Neither calculated nor measured, every value below is a machine-learned model's estimate of what the named method would find. Some random noise has been added.

For the Ag_i-W_i associate in cubic Sc2O3 (Ia-3, cubic), estimated HSE06 gives the binding energy (positive if they attract) (between neutral defects) as about -0.28 eV.
In estimated HSE06, the pair binding energy (positive means attraction) for neutral pair from neutral constituents associated with Se incorporated on the O sublattice complexed with an O self-interstitial (Se_O–O_i) in monoclinic Ga2O3 is 0.1 eV.
Estimated HSE06 predicts the pair binding energy for neutral pair from neutral constituents (energy released on pairing) for the chlorine–yttrium complex (Cl_P–Y_In) in zinc-blende InP to be 0.6 eV.
Estimated HSE06 puts the binding energy of the complex (energy cost of separating the pair) for neutral defects for Ca on Si's site next to interstitial Ag in α-quartz SiO2 (P3221) at 6.77 eV.
Turning to the complex formed by a vacancy on the calcium sublattice and a substitutional molybdenum impurity at the calcium site (V_Ca–Mo_Ca) in cubic calcium fluoride, the estimated HSE06 association energy for neutral defects (positive means attraction) amounts to 7.3 eV.
Our estimated HSE06 estimate of the binding energy (positive if they attract) (between neutral defects) for H on O's site next to interstitial H in theta-Al2O3 (C2/m) is 1.5 eV.
The estimated HSE06 number for the binding energy (positive if they attract) (between neutral defects) of Sb on O's site next to vanadium on Ti's site in rutile TiO2 (P42/mnm) is 1.3 eV.
For a pair made of a missing S atom and Ga incorporated on the W sublattice in tungstenite (WS2) (#194), the binding energy of the complex (positive if bound) for neutral pair from neutral constituents at the estimated HSE06 level of theory is about 1.67 eV.
Question: For the S-H pair (S_O–H_i) in alpha-Al2O3 (R-3c), what is the association energy (energy released on pairing) for neutral defects in estimated HSE06? Answer: about -0.4 eV.
Entry for the complex formed by substitutional nickel on the germanium site and substitutional scandium on the germanium site in tetragonal germania: estimated HSE06 pair binding energy for neutral pair from neutral constituents (> 0 is attractive) = 0.3 eV.
